Co₃Cd₄Si₃O₁₂Se (P4̄3n) / ML-r²SCAN / electron polaron binding: 83 meV
IrCa₄O₆ (R3̄c) / ML-r²SCAN / electron polaron binding: 170 meV
Ag₂CsIF₂ (Cc) / ML-r2SCAN+rVV10 and r2SCAN / electron polaron binding: 57 meV
Ca3Zn6Si6Hg3P16 (P-1) / ML-r²SCAN / electron polaron binding: 18 meV
Bi₇Mg₁₂Sb (R3̄) / ML-r2SCAN+rVV10 and r2SCAN / electron polaron binding: 7 meV
AgInGeTe4 (I-4) / ML-r2SCAN+rVV10 and r2SCAN / electron polaron binding: 7 meV
ZnMg₅N₄ (Pmmn) / ML-r²SCAN / electron polaron binding: 51 meV
ZrMgN₂ (I4₁/amd) / ML-r²SCAN / electron polaron binding: 64 meV